| compound | theory | remark | material density [g/cm3] |
|---|---|---|---|
| amorphous As43Sn39Ge18 oxide | ML-r2SCAN+rVV10 | a learned potential made the glass | 4.97 |
| non-crystalline 66.7TiO2-23.5Bi2O3-9.9BaO (mol%) | ML-r2SCAN+rVV10 | a learned potential made the glass | 6.19 |
| non-crystalline Ge32Ga14Se54 | ML-r2SCAN+rVV10 | a learned potential made the glass | 4.75 |
| non-crystalline 64.9B2O3-24.6TiO2-10.5La2O3 (mol%) | ML-r2SCAN+rVV10 | a learned potential made the glass | 3.05 |
| non-crystalline Ge0.65Al0.35O1.691N0.089 | ML-r2SCAN+rVV10 | a learned potential made the glass | 3.84 |
| non-crystalline As68Ga32 | ML-r2SCAN+rVV10 | a learned potential made the glass | 5.11 |
| amorphous Fe80Ni8P12 | ML-r2SCAN | a learned potential made the glass | 7.42 |
| non-crystalline 58Al2O3-42Ta2O5 (mol%) | ML-r2SCAN+rVV10 | a learned potential made the glass | 5.67 |
| non-crystalline Hf0.74Sr0.17Na0.09O1.297N0.266 | ML-r2SCAN+rVV10 | a learned potential made the glass | 8.22 |
| amorphous Co35Fe29B36 | ML-r2SCAN | a learned potential made the glass | 7.48 |
| amorphous B62Ag38 oxide | ML-r2SCAN+rVV10 | a learned potential made the glass | 4.32 |
| non-crystalline Ge28Ag6Te25Se41 | ML-r2SCAN+rVV10 | a learned potential made the glass | 5.06 |
| amorphous Ti31Se63Si6 | ML-r2SCAN+rVV10 | a learned potential made the glass | 4.22 |
| amorphous In52Ca43P5 oxide | ML-r2SCAN+rVV10 | a learned potential made the glass | 5.07 |
| non-crystalline 89.5ZnO-10.5Bi2O3 (mol%) | ML-r2SCAN+rVV10 | a learned potential made the glass | 6.46 |
| non-crystalline Hf0.54W0.38Ba0.08O1.297N0.668 | ML-r2SCAN+rVV10 | a learned potential made the glass | 8.34 |
| non-crystalline 35.9In2O3-31MgO-28.2SnO2-4.9Ga2O3 (mol%) | ML-r2SCAN+rVV10 | a learned potential made the glass | 6.12 |
| non-crystalline 63Y2O3-31.9SiO2-5Sc2O3 (mol%) | ML-r2SCAN+rVV10 | a learned potential made the glass | 4.68 |
| a-Ag10Zn8Nb82 | ML-r2SCAN+rVV10 | a learned potential made the glass | 8.39 |
| non-crystalline 73SrO-27TiO2 (mol%) | ML-r2SCAN+rVV10 | a learned potential made the glass | 4.28 |
| amorphous Fe64Co9B13Ta14 | ML-r2SCAN | a learned potential made the glass | 9.58 |
| amorphous Sn14S86 | ML-r2SCAN+rVV10 | a learned potential made the glass | 2.72 |
| a-Cu44Co56 | ML-r2SCAN | a learned potential made the glass | 8.91 |
| non-crystalline 76In2O3·24Ga2O3 | ML-r2SCAN+rVV10 | a learned potential made the glass | 6.55 |
| amorphous Zn77Sn11In7Ti5 oxide | ML-r2SCAN+rVV10 | a learned potential made the glass | 5.81 |
| non-crystalline 46.2GeO2-30.8TiO2-20.5TeO2-2.6Nb2O5 (mol%) | ML-r2SCAN+rVV10 | a learned potential made the glass | 4.27 |
| non-crystalline 78.5SiO2-16.8ZrO2-4.7Al2O3 (mol%) | ML-r2SCAN+rVV10 | a learned potential made the glass | 2.68 |
| a-Co94P6 | ML-r2SCAN | a learned potential made the glass | 8.67 |
| non-crystalline Fe60C29Si11 | ML-r2SCAN | a learned potential made the glass | 6.67 |
| non-crystalline 34.2Y2O3-65.8HfO2 (mol%) | ML-r2SCAN+rVV10 | a learned potential made the glass | 7.33 |
| amorphous Si52Fe33Li15 oxide | ML-r2SCAN+rVV10 | a learned potential made the glass | 2.99 |
| a-Fe71Bi29 | ML-r2SCAN | a learned potential made the glass | 8.87 |